Estimates, from a fitted model

For each compound: ML-estimated volume per atom [Å³]; ML-estimated maximum zone-centre phonon frequency [cm⁻¹]; ML-estimated bulk modulus [GPa]
RbNb6I11 is 34.1 248 20.5
ReAg5O6 is 14.20 739 67
CaTa1.68Nb2.32O11 is 12.89 925 152
Li2Y2Ag2SbP4 is 19.33 391 65
Al<sub>8</sub>CeSiPd<sub>4</sub> is 16.43 406 120
Tm0.75Y0.25Cu is 20.4 173 76
Al<sub>0.45</sub>Ga<sub>0.55</sub>As is 22.6 373 75
LiCuAsH<sub>2</sub>O<sub>5</sub> is 10.32 2370 46.5
Sr2TmAsO6 (Cmc21) is 13.74 838 129
SnCd<sub>0.94</sub>Zn<sub>0.06</sub>S<sub>3</sub> (Pnma) is 22.0 349 62
Sr2Y(BO3)2Cl is 14.55 1392 81
Ga<sub>5</sub>HBr<sub>3</sub> is 24.0 1262 21.6
C<sub>12</sub>H<sub>3</sub>ScO<sub>12</sub>Ta<sub>4</sub> is 14.36 2690 44.1
Ti<sub>4</sub>Ni<sub>2</sub>H<sub>9</sub> is 7.33 1412 133
CeHSeO5 is 13.26 1671 61
K<sub>3.76</sub>Na<sub>0.24</sub>HgP<sub>2</sub> is 35.1 362 19.0
S<sub>13</sub>Si<sub>2</sub>SbO<sub>24</sub> is 16.38 1227 19.1
Sc<sub>3</sub>SiN<sub>3</sub>Se<sub>2</sub> is 15.76 817 107
GdAg7C2SO8 is 14.48 1321 67
Cs2GeSe3 is 37.7 300 13.9
BeFeSiO4(OH) is 9.36 2124 118
SmLaTe is 31.5 139 54
MnSiF<sub>6</sub> (manganese fluorosilicate) (R-3) is 12.35 745 23.6
PbH<sub>5</sub>C<sub>2</sub>VO<sub>3</sub> is 11.13 3364 24.1